Output of a DFT surrogate for possibly hypothetical materials (not first-principles results).

[an ML model of an optimally tuned hybrid with spin-orbit coupling] calcium tetraborate [Pmn2₁, orthorhombic]: predicted band gap Eg = 10.64 eV
[ML-HSE06 + SOC] Si₁₋ₓGeₓ (x = 0.03125)/Si₀.₀₆₂₅Ge₀.₈₄₃₇₅Sn₀.₀₉₃₇₅ interface, pseudomorphic on Ge(001) (remark: this method failed a lab check): conduction band offset (Si₀.₀₆₂₅Ge₀.₈₄₃₇₅Sn₀.₀₉₃₇₅ relative to Si₀.₉₆₈₇₅Ge₀.₀₃₁₂₅) = 0.74 eV
[ML-G0W0 from HSE06 with spin-orbit coupling] Ga₂Ge₄O₁₄RbTa [Pnma, orthorhombic]: predicted band gap Eg = 6.71 eV
[ML-r2SCAN meta-GGA] crystalline MoGaN₂–amorphous ZrO₂ interface (remark: a learned potential made the glass): unrelaxed W_sep = 2.23 J m-2
[ML-r2SCAN meta-GGA] SrCo4Ag2 [I4/mmm]: bulk modulus = 87 GPa
[ML-r2SCAN meta-GGA] largely disordered LaZr–amorphous HfO₂ interface, interfacial oxygen 7 nm⁻² (remark: a learned potential made the glass): unrelaxed W_sep = 3.44 J m-2
[ML-r2SCAN meta-GGA] a-Hf₀.₅Zr₀.₃₁Pb₀.₁₉O₁.₈₁ (remark: a learned potential made the glass): static relative permittivity = 21.5
[ML-r2SCAN meta-GGA] BaGa₂O₅Sr [P2₁/c, monoclinic]: CBM effective mass = 0.39 m_0